Estimates, from a fitted model

Table. ML-estimated thermal conductivity λ [W/(m K)].
SrNi7O12: 5.6
Co3Ag: 58
Zr2Ni4P3: 4.07
Zr2GeC: 25.8
CaSi7As10: 3.37
CsEuMgO3: 2.82
FeGeTe3: 1.66
Ba3Dy2MoO9: 2.10
TbOF: 5.00
NbCoGe: 7.4
Cs6Cr4AgI19: 0.368
Sn2Sb2Te5: 0.54
Ti3S4: 2.87
AsPb3S4: 0.62
LiGdF4: 4.30
SbC2Cl11: 0.78
Mg0.95Be0.05Te [F-43m]: 4.78
LaDyO3: 2.30
Nb2Ni3S3O17: 2.93
CeGd4Al12: 11.9
Cs12Bi4Se13 [I-43m]: 0.456
Ca1.008Mg0.984Fe0.005Co0.0023Mn0.0007C2O6: 5.7
HfMgN2: 11.4
Nd2FeBi2ClO7: 1.69